# Predictions of a model fitted to DFT (not calculations)

Within ML-r²SCAN+rVV10, C13H11CuNO4 (Cc) is found to have a formation energy of -0.26 eV/atom.

Si0.58La0.42O1.79 glass was studied in ML-r2SCAN (remark: a learned potential made the glass), where its formation energy equals -3.29 eV/atom.

Within ML-r²SCAN+U+rVV10, PbSi4O10S (P1) is found to have a bulk modulus of 36.2 GPa.

Within ML-r²SCAN+rVV10, the Ca2Sn(100)/C-type Pr2O3(110) interface (remark: this method failed a lab check) is found to have a work of separation of 1.48 J/m².

Ba3Mg2GeBi2Sb2 (P1) was studied in ML-r²SCAN and r²SCAN+rVV10, where its static dielectric constant equals 19.6.

Within ML-r²SCAN+rVV10, Np8Cl35F5 (F222) is found to have a shear modulus of 7.2 GPa.

Within ML-r2SCAN, Rh2Ag4Fe4Zn2Sr3 (Pnma) is found to have a shear modulus of 27.7 GPa.

a-HfO2 with a largely disordered LuZn metal gate, with 4.5 interfacial O atoms per nm² was studied in ML-r2SCAN (remark: a learned potential made the glass), where its unrelaxed work of separation equals 4.14 J/m².

Within ML-HSE06+SOC, In0.375Ga0.625As0.125Sb0.875/In0.3125Al0.6875As0.25Sb0.75 on In0.81Al0.19As(001) (remark: this method failed a lab check) is found to have a hole barrier from the first layer into the second of 0.42 eV.

HfAs4S12 (I41/a) was studied in ML-r2SCAN, where its hole mass equals 3.4 m_e.

Within ML-HSE06, the (20-3) surface of InWO4 (P1) (from the bulk band edges) is found to have an ionization energy of 6.01 eV.

Within ML-HSE06+SOC, the GaP/InGaAs (81.25% In) interface, pseudomorphic on GaSb(001) (remark: this method failed a lab check) is found to have a hole barrier from the first layer into the second of 0.10 eV.

Within ML-r2SCAN, LaNi2Al9 (I41/amd) is found to have an estimated band gap of 0.00 eV.

Within ML-r2SCAN, the (0001) surface of Pt3Cu2Zn (P-3m1) is found to have a work function of 5.22 eV.

Ta5P4 (I4/m) was studied in ML-HSE06, where its estimated band gap equals 0.00 eV.

the V2B3(111)/hexagonal La(0001) interface was studied in ML-r²SCAN+rVV10 (remark: this method failed a lab check), where its work of separation equals 3.06 J/m².